{"formula": "La3PbO (111) surface", "sg": "Pm-3m", "xc": "ML-r2SCAN+rVV10", "surface energy [J/m^2]": 1.04}
{"formula": "YAg3S3", "sg": "R-3", "xc": "ML-r2SCAN meta-GGA", "static dielectric constant κ": 16.9}
{"formula": "Tl5PbSi3 (0001) surface", "sg": "P-3m1", "xc": "ML-GGA-PBEsol", "electron work function [eV]": 3.58}
{"formula": "KLiTi2H2F12", "sg": "P1", "xc": "ML-GW (G0W0@r2SCAN)", "estimated band gap [eV]": 9.67}
{"formula": "SrAl9GeN6 (112) surface", "sg": "Immm", "xc": "ML-RPBE", "adsorption energy of OH calculated with the RPBE functional [eV]": -1.79}
{"formula": "SrIn2O4", "sg": "I41/a", "xc": "ML-r2SCAN+U", "remark": "without LO-TO splitting", "highest Γ-point phonon frequency [cm-1]": 597}
{"formula": "film of Au(111) on Na2O(110)", "xc": "ML-r2SCAN+rVV10 with HSE06 band edges", "remark": "this method failed a lab check", "electron barrier height [eV]": 1.64}
{"formula": "ZrTiCuAu", "sg": "P4mm", "case": "(110) surface", "xc": "ML-r2SCAN meta-GGA", "electron work function [eV]": 4.16}
{"formula": "Bi2N2Te3", "sg": "R-3m", "case": "neutral Te vacancy, Te-rich", "xc": "ML-r2SCAN+rVV10", "energy of formation [eV]": 1.06}
{"formula": "Mg2NF(101) covered by Bi4Se3(0001)", "xc": "ML-r2SCAN+rVV10", "remark": "this method failed a lab check", "work of separation [J/m^2]": 0.45}
{"formula": "NiSi2(111)/ML Bi2Se3 junction", "xc": "ML-r2SCAN+rVV10 with HSE06 band edges", "remark": "this method failed a lab check", "electron barrier height [eV]": -0.78}
{"formula": "ScSnSbO6", "sg": "P42nm", "xc": "ML-r2SCAN meta-GGA", "modulus of rigidity (G) [GPa]": 101}
{"formula": "crystalline ZrAlC2/a-Al2O3, with 4.5 O/nm² at the interface", "xc": "ML-r2SCAN meta-GGA", "remark": "a learned potential made the glass; this method failed a lab check", "effective work function (EWF) [eV]": 3.79}
{"formula": "FeGe/GaP(110) Schottky junction", "xc": "ML-r2SCAN with HSE06 band edges", "remark": "this method failed a lab check", "electron barrier height [eV]": 1.17}
{"formula": "iron-cobalt-tungsten-boron metallic glass (68 at.% Fe, 16 at.% Co, 4 at.% W and 12 at.% B)", "xc": "ML-r2SCAN meta-GGA", "remark": "a learned potential made the glass; the modulus is about 15% above a fully relaxed glass's", "modulus of elasticity in tension [GPa]": 165}
{"formula": "praseodymium disilicide", "sg": "Cmcm", "case": "silicon–praseodymium anti-site defect pair, charge: 0", "xc": "ML-r2SCAN meta-GGA", "energy cost of swapping two nearby atoms [eV]": 4.04}
{"formula": "As dissolved in Cu at 800 K", "xc": "ML-r2SCAN meta-GGA", "grain boundary segregation free energy [eV]": -0.58}
{"formula": "TaIr on CdS(000-1)", "xc": "ML-r2SCAN meta-GGA", "interfacial energy [J/m^2]": 0.79}
{"formula": "V3Ru2Rh", "sg": "P4/mmm", "xc": "ML-r2SCAN meta-GGA", "enthalpy of formation [eV/atom]": -0.31}
{"formula": "Cs2NaRhH6", "sg": "Fm-3m", "xc": "ML-r2SCAN meta-GGA", "estimated band gap [eV]": 3.09}
{"formula": "Sr2Au3Sn5 (010) surface", "sg": "Ibam", "xc": "ML-r2SCAN+rVV10", "electron work function [eV]": 3.99}
{"formula": "NiP3/3C-SiC(100) Schottky junction", "xc": "ML-r2SCAN meta-GGA", "interfacial energy [J/m^2]": 1.43}
{"formula": "Na3YSi2O7", "sg": "P63", "xc": "ML-r2SCAN meta-GGA", "m_h* [mₑ]": 6.4}
{"formula": "a-Ti28.6Sn8.5B1.5O30.7N30.7", "xc": "ML-r2SCAN+rVV10", "remark": "a learned potential made the glass", "modulus of elasticity in tension [GPa]": 143}